Estimated by a model fitted to DFT

Task: estimate the ML-HSE06 result for the 1NN complex of the Be interstitial with the Zr monovacancy in HfZrO4 [Pc] (an ordered alloy) (remark: shallow levels aren't counted).
Answer: location of ε(0/-2) above the valence band edge 1.48 eV

Task: estimate the ML-estimated HSE06 result for the 1NN complex of W on the Hf sublattice with C at a site normally held by O in monoclinic HfO2 [P21/c] (remark: shallow levels aren't counted).
Answer: thermodynamic -2/-3 level above the valence band 5.64 eV

Task: estimate the estimated HSE06 result for a titanium-on-aluminum substitution adjacent to a vanadium interstitial defect in α-Al2O3 (remark: shallow levels aren't counted).
Answer: transition level above valence band (0/-1) 6.71 eV

Task: estimate the estimated HSE06 result for a nearest-neighbor pair of a Si atom at an interstitial site and In at a C site in 3C-SiC.
Answer: binding energy with pair and constituents neutral 2.26 eV

Task: estimate the surrogate HSE06 result for the C_O-F_O complex in hafnon (HfSiO4) (remark: shallow levels aren't counted).
Answer: thermodynamic -1/-3 level above the valence band 6.41 eV

Task: estimate the ML-predicted HSE06 result for the Be-on-Ga substitution and the Mo_Ga substitutional defect on neighbouring sites in monoclinic Ga2O3.
Answer: binding energy (attraction positive) for Be_Ga(-1) + Mo_Ga(0) → Be_Ga–Mo_Ga(-1) 0.09 eV

Task: estimate the estimated HSE06 result for a complex of a V_In vacancy and interstitial Cr in bixbyite In2O3 (remark: shallow levels aren't counted).
Answer: ε(+1/0) − E_V 1.85 eV

Q: What does estimated HSE06 give for Al on Si's site next to Cl on Si's site in Si-I?
A: The energy released by the reaction Al_Si(-1) + Cl_Si(+3) → Al_Si–Cl_Si(+2) is 2.1 eV.

Q: What does ML-estimated HSE06 give for substitutional fluorine on the phosphorus sublattice paired with gallium at a phosphorus site in zinc-blende InP [F-43m]?
A: The binding energy of the 0 complex is 1.33 eV.

Task: estimate the ML-estimated HSE06 result for the nearest-neighbour configuration of substitutional Cd on the Ge site and N at a site normally held by Ge in germanium.
Answer: binding energy at E_F = mid-gap 1.61 eV

Q: What does surrogate HSE06 give for Ta on Ga's site next to interstitial N in wurtzite GaN [P63mc]?
A: The binding energy at E_F = the conduction band's bottom is 1.69 eV.

Q: What does estimated HSE06 give for a complex of B on the Al site and Mn on the Al site in 2H-AlN?
A: The binding energy (positive if they attract) (B_Al(0) + Mn_Al(+2) → B_Al–Mn_Al(+2)) is 0.45 eV.